Learned estimates of DFT results for known or invented materials (not first-principles results)

ML-r²SCAN run on Ca3CuGe3 in Imm2, neutral Ge vacancy, Ge-rich finished: E_form = 1.67 eV
ML-r²SCAN run on BaTiGa6 in P4/mmm finished: ωp = 3.99 eV
an ML model of a learned potential run on amorphous (La₂O₃)₀.₄₆₉(SiO₂)₀.₄₃₈(Al₂O₃)₀.₀₅₅(Sc₂O₃)₀.₀₃₉ finished: density ρ = 5.08 g/cm^3
ML-r²SCAN run on cubic sodium cobalt oxide (NaCoO₂) in Fd3̄m, No. 227 finished: shear modulus = 109 GPa